Within ML-r2SCAN, Ge2InLa4 (I-42d) is found to have a net moment of 0.003 μB/atom.
Within ML-r2SCAN, ClPd2 (Pbcn) is found to have a net moment of 0.000 μB/atom.